ML estimates for possibly hypothetical materials (not simulated directly):

Q: What does an ML model of the study of adsorption in HSE06+D4 (starting from r²SCAN+rVV10's structures) give for the (510) facet of Al7 Ta3 (C2/m)?
A: The E_ads of CO (HSE06+D4) is -2.46 eV.

Task: estimate the ML-DFT (r2SCAN) result for Te and Ta on each other's sites in Cr9 Mg1 Ta3 Te11 (Pnma) (charge: 0).
Answer: formation energy of a pair of neighbouring anti-site defects 3.13 eV

Task: estimate the ML-hybrid DFT (HSE06) result for CoGeO3 (C2/c).
Answer: electronic part of the relative permittivity (εel) 3.66

Task: estimate the ML-r²SCAN+rVV10 with HSE06 band edges result for Ge(110) with a KCl(110) overlayer.
Answer: band offset VBM(KCl) − VBM(Ge) -4.43 eV

Task: estimate the ML-r²SCAN+rVV10 result for the Pd2Si(10−11) (Fe2P structure)–Os(0001) interface (remark: this method failed a lab check).
Answer: ideal work of separation 3.51 J m⁻²

Q: What does ML-r²SCAN+rVV10 give for a neutral vacancy on the La sublattice (V_La) in Cu10 La1 Mg1 (Pmmm) (La-rich growth conditions)?
A: The defect formation enthalpy ΔHf is 3.36 eV.

Task: estimate the ML-hybrid DFT (HSE06) result for F7 Na1 Re3 Sb1 Se4 (P1).
Answer: predicted bandgap 2.19 eV

Q: What does ML-DFT (r2SCAN) give for Ga2 In1 Mn1 Rh4 (P4/mmm)?
A: The G-modulus is 86 GPa.